compound; symmetry; method; predicted energy gap [eV]
C₁₃H₁₃ClN₂O; No. 2; ML-HSE06; 3.69
Fr₂PtTeO₃Cl₂; No. 2; ML-HSE06; 3.41
BaTiP2S8; P-3; ML-HSE06; 1.45
Pu₂SrFr₂O₇; No. 139; ML-HSE06; 2.70
La₂MgO₄; No. 227; ML-GW (G₀W₀@r2SCAN); 5.20
BeLiNaF₄; No. 62; ML-HSE06; 10.07
TlSrSe₆; No. 113; ML-HSE06; 0.10
CdZn₂S₃; No. 9; ML-HSE06; 2.83
As₂OS₂; No. 130; ML-HSE06; 1.74
NbMnGdO₆; No. 149; ML-HSE06; 3.88
Hg₂CuCaF₈; No. 2; ML-HSE06; 3.86
Mg10O(AsO4)6; P-6; ML-HSE06; 4.48